These calculated values have been blurred a little, so none is exact

1. θ-aluminum(III) oxide in No. 12, interstitial silver diffusion, singly positive: approximate r²SCAN (remark: The lowest form's or the saddle's largest moves, in the smaller cell and then in HSE06, add up to over 0.8 Å, so HSE06's value is less sure) [0 1 0] migration barrier 0.33 eV
2. Y3Al5O12 in Ia-3d, P migration by the interstitial mechanism, garnet, charge +5: approximate r²SCAN migration barrier in all three dimensions 3.26 eV
3. alpha-quartz SiO2 in P3221, Ga on Si's site next to Mg on Si's site: approximate HSE (remark: the host may rearrange around Mg_Si(0)) pair binding energy (energy released on pairing) for neutral defects 2 eV
4. monoclinic ZrO2 in P21/c, Cl on O's site next to Sr on Zr's site: approximate HSE E(4+/3+) - E_VBM 0.35 eV
5. β-Ga2O3 in C2/m, Li on Ga's site next to S on O's site: approximate HSE (remark: Li_Ga–S_O(+6) may not be converged; Li_Ga–S_O(+4) has rearranged away from the named sites) E(6+/4+) - E_VBM 0.27 eV
6. hexagonal germanium(IV) oxide, (N_O–N_O) defect complex: approximate HSE pair binding energy (energy released on pairing) for EF = Ev + Eg/2 1.72 eV
7. aluminium nitride, (O_N–N_i) defect complex: approximate HSE (remark: the host may rearrange around O_N–N_i(+1)) pair binding energy (energy released on pairing) for O_N⁺ + N_i⁰ ⇌ (O_N–N_i)⁺ -0.08 eV
8. anatase TiO2 in I41/amd, Mg on Ti's site next to a vacancy of O: approximate HSE pair binding energy (energy released on pairing) for Mg_Ti²⁻ + v_O²⁺ ⇌ (Mg_Ti–v_O)⁰ 0.38 eV